According to ML-r2SCAN+rVV10 with HSE06 band edges, NaLuS2(0001) [R-3m] with a Mg(0001) [P6_3/mmc] overlayer (remark: this method failed a lab check) has a barrier height Φ_Bn of 2.4 eV. At the ML-r2SCAN+rVV10 with HSE06 band edges level, CoSb3(110) [Im-3] with a HoTe(100) [Fm-3m] overlayer (remark: this method failed a lab check; 4f levels left out) shows a barrier height Φ_Bn of 0.7 eV. At the ML-r2SCAN+rVV10 with HSE06 band edges level, BP(110) [F-43m] with an AuSn(10-10) [P6_3/mmc] overlayer (remark: this method failed a lab check) shows a barrier height Φ_Bn of 1.4 eV. According to ML-r2SCAN+rVV10 with HSE06 band edges, CaO(100) [Fm-3m] with a CoSn(10-10) [P6/mmm] overlayer (remark: this method failed a lab check) has a barrier height Φ_Bn of 2.3 eV. At the ML-r2SCAN+rVV10 with HSE06 band edges level, Cr2O3(0001) [R-3c] with a Ti2AlN(0001) [P6_3/mmc] overlayer (remark: this method failed a lab check) shows a barrier height Φ_Bn of 1.1 eV. According to ML-r2SCAN+rVV10 with HSE06 band edges, ZrO2(001) [P4_2/nmc] with a NbP(001) [I4_1md] overlayer (remark: this method failed a lab check) has a barrier height Φ_Bn of 1.2 eV. At the ML-r2SCAN+rVV10 with HSE06 band edges level, BaSnO3(110) [Pm-3m] with a PdTe2(0001) [P-3m1] overlayer, fit 2 (remark: this method failed a lab check) shows a barrier height Φ_Bn of -0.2 eV. According to ML-r2SCAN+rVV10 with HSE06 band edges, Imm2 Cu2SnTe3(010) on P42/nmc SnO2(001), fit 3 (remark: this method failed a lab check) has a barrier height Φ_Bn of -0.2 eV. At the ML-r2SCAN+rVV10 with HSE06 band edges level, SrCu2O2(100) [I4_1/amd] with an Ag3Sn(001) [Pmmn] overlayer (remark: this method failed a lab check) shows a barrier height Φ_Bn of 1.8 eV. At the ML-r2SCAN+rVV10 with HSE06 band edges level, BiF3(100) [Pnma] with a ZrTe(10-11) [P-6m2] overlayer, fit 2 (remark: this method failed a lab check) shows a barrier height Φ_Bn of 1.3 eV. According to ML-r2SCAN+rVV10 with HSE06 band edges, Fm-3m Ni(100) on F-43m AlP(100) (remark: this method failed a lab check) has a barrier height Φ_Bn of 1.2 eV. According to ML-r2SCAN+rVV10 with HSE06 band edges, P63/mmc RhTe(10-10) on P-4m2 AlInP2(100) [zincblende (110)] (remark: this method failed a lab check) has a barrier height Φ_Bn of 1.1 eV.